Estimates, from a fitted model

Columns: ML-estimated stiffness coefficient C12 [GPa]; ML-estimated bulk modulus [GPa]; ML-estimated energy of formation [eV/atom]
Fe0.3Rb0.7: 5.1 6.3 0.21
Tb3Cs: 10.0 13.7 0.06
NiVMn: 104 144 -0.20
Co6YSi6: 101 187 -0.59
V0.2925Fe2.6325Ca0.081Mg0.069Al1.9Si3O12: 114 178 -2.79
SAu: 29.7 34.7 -0.04
FeZn: 94 119 -0.04
Ni2LaAs5: 63 100 -0.61
Ag2SBr6: 16.8 18.1 -0.30
Cu0.95Au0.05: 123 146 -0.01
Ti0.9Ga0.1Se2: 31.4 40.4 -1.17
RuPb2O5: 39.8 58 -1.15
Zn4DySb2N7: 96 133 -0.32
Mn0.85Mg0.15TiO3: 143 173 -2.89
BiCo3VS7: 33.8 59 -0.60
Fe0.07Ni0.93: 145 192 -0.04